Approximate values: calculated results with some random noise added.

The approximate HSE06+SOC functional places the change in n-type Schottky barrier height for the Si₀.₅Ge₀.₅/amorphous Ti₀.₃₃(Si,Ge)0.67 interface (sample 4) with In in place of Si at site 1 of layer 3 (neighboring atoms: 3 Ge and 1 Si) at about 0.53 eV.
The approximate HSE06 data give the energy change on moving the impurity from the main interface site to the Si site in the bulk of Si₀.₇₅Ge₀.₂₅ for the Si₀.₇₅Ge₀.₂₅/Si(001) heterojunction with In on an interfacial Ge or Si site (1.69×10¹⁴ per cm²) (remark: the alloy is an ordered stand-in) as about 0.0 eV.
We report the approximate r2SCAN 3D migration energy barrier Em for interstitial B (Bᵢ) diffusion in carbon (Fd3̄m, cubic, diamond-cubic, singly positive) as about 0.79 eV.
For a system consisting of a defect pair of Li incorporated on the Al sublattice and H in an interstitial position in w-aluminum nitride, the approximate PBE0 binding energy Eb for (Li_Al–Hᵢ)⁻¹ from Li_Al⁻² + Hᵢ⁺¹ (positive if bound) is about 2.77 eV.
Density functional theory with approximate r2SCAN puts the ΔE_seg (GaAs bulk → interface) for germanium sitting on gallium or indium sites where the In₀.₅Ga₀.₅P layer meets the underlying GaAs(001) (0.78×10¹⁴ per cm²) at -0.03 eV.
